MoP₂PdCl₉O₆ (Cmc2₁) by ML-r2SCAN+rVV10 → cohesive energy with SOC 3.79 eV/atom
Ba₂Bi₂O₅ (Ima2) by ML-r²SCAN → cohesive energy with SOC 4.33 eV/atom
ZrTcRh₆ (P4/mmm) by ML-r²SCAN → cohesive energy with SOC 5.83 eV/atom
InHg₁₂Sb₃S₁₆IBr₃ (P6₃mc) by ML-r²SCAN → cohesive energy with SOC 2.23 eV/atom
CaAsPIrRu (I4̄m2) by ML-r²SCAN → cohesive energy with SOC 4.95 eV/atom
HfScGe (I4/mmm) by ML-r²SCAN → cohesive energy with SOC 5.33 eV/atom
Sr₂La₂O₅ (Pnma) by ML-r²SCAN → cohesive energy with SOC 6.09 eV/atom
CaPd₄O₈ (I4/mmm) by ML-r²SCAN → cohesive energy with SOC 4.02 eV/atom
Tm₆MnV₂Se₄S₆ (Cm) by ML-r²SCAN → cohesive energy with SOC 5.30 eV/atom
Cr₂WZr₂ (Cccm) by ML-r²SCAN → cohesive energy with SOC 5.12 eV/atom
HfRu₆Sb (Pm3̄) by ML-r²SCAN → cohesive energy with SOC 5.74 eV/atom
Cs₂NaBiI₆ (Fm3̄m) by ML-r2SCAN+rVV10 → cohesive energy with SOC 2.35 eV/atom
Na₃AlBi₂ (Ibam) by ML-r2SCAN+rVV10 → cohesive energy with SOC 2.20 eV/atom
SiPt8B5 (C2/m) by ML-r²SCAN → cohesive energy with SOC 5.71 eV/atom
BaInCoTe₄ (P2₁/m) by ML-r2SCAN+rVV10 → cohesive energy with SOC 3.34 eV/atom
WPt₁₂Al₃ (P4/mmm) by ML-r²SCAN → cohesive energy with SOC 5.61 eV/atom
Y5Sc2Ga8Ir6 (P-4m2) by ML-r²SCAN → cohesive energy with SOC 5.09 eV/atom
RhPd2AuIn4 (Pnnm) by ML-r²SCAN → cohesive energy with SOC 3.70 eV/atom
Ca₂Zr₂Zn₃Ir₃Pt₂ (P6̄c2) by ML-r²SCAN → cohesive energy with SOC 4.83 eV/atom
Na₅Te₃ (I4/m) by ML-r2SCAN+rVV10 → cohesive energy with SOC 2.55 eV/atom
ZrPd₂Pt₈ (C2/m) by ML-r²SCAN → cohesive energy with SOC 5.43 eV/atom
NdCu₄Ag₁₅F₁₁ (Pmn2₁) by ML-r²SCAN → cohesive energy with SOC 3.54 eV/atom
Na₃BiCd₂O₆ (C2/m) by ML-r²SCAN → cohesive energy with SOC 3.42 eV/atom
La2Pt5Si (Imm2) by ML-r²SCAN → cohesive energy with SOC 5.83 eV/atom